1. a-As0.28Se0.72: an ML model of a learned potential mass density (ρ) 4.21 g cm⁻³